Task: estimate the ML-HSE06 hybrid DFT result for cubic calcium monoselenide (CaSe) (space group #225) (remark: without LO-TO splitting).
Answer: highest-frequency Γ mode without LO–TO splitting 187 1/cm

Q: What does ML-r²SCAN+rVV10 give for monoclinic Lu2Mg4ZnHgSe9 (space group #6) (remark: without LO-TO splitting)?
A: The highest-frequency Γ mode without LO–TO splitting is 303 1/cm.

Task: estimate the ML-r²SCAN+U result for triclinic MgVSiO5 (space group #2) (remark: without LO-TO splitting).
Answer: highest-frequency Γ mode without LO–TO splitting 999 1/cm

Task: estimate the ML-r2SCAN meta-GGA result for Ta4Pt5Sn5 (space group I-4) (remark: without LO-TO splitting).
Answer: highest-frequency Γ mode without LO–TO splitting 219 1/cm

Task: estimate the ML-r²SCAN+rVV10 result for YBiTe3 (space group R3m) (remark: without LO-TO splitting).
Answer: highest-frequency Γ mode without LO–TO splitting 179 1/cm

Q: What does ML-r2SCAN meta-GGA give for orthorhombic CaAg2As2O7 (space group #71) (remark: without LO-TO splitting)?
A: The highest-frequency Γ mode without LO–TO splitting is 862 1/cm.

Q: What does ML-r²SCAN+U give for tetragonal Ca9Mn2Ni5O18 (space group #123) (remark: without LO-TO splitting)?
A: The highest-frequency Γ mode without LO–TO splitting is 691 1/cm.

Q: What does ML-r²SCAN+rVV10 give for orthorhombic K2Th2Se5 (space group #63) (remark: without LO-TO splitting)?
A: The highest-frequency Γ mode without LO–TO splitting is 199 1/cm.

Task: estimate the ML-r2SCAN meta-GGA result for tetragonal silver thioaluminate (AgAlS2) (space group #122) (remark: without LO-TO splitting).
Answer: highest-frequency Γ mode without LO–TO splitting 446 1/cm

Q: What does ML-r2SCAN meta-GGA give for monoclinic Ca2FePdH6 (space group #12) (remark: without LO-TO splitting)?
A: The highest-frequency Γ mode without LO–TO splitting is 1771 1/cm.

Task: estimate the ML-r2SCAN meta-GGA result for hexagonal K11Na8Cr3O9F19 (space group #182) (remark: without LO-TO splitting).
Answer: highest-frequency Γ mode without LO–TO splitting 907 1/cm

Task: estimate the ML-r²SCAN+U result for monoclinic Ca2FeTaO6 (space group #11) (remark: without LO-TO splitting).
Answer: highest-frequency Γ mode without LO–TO splitting 834 1/cm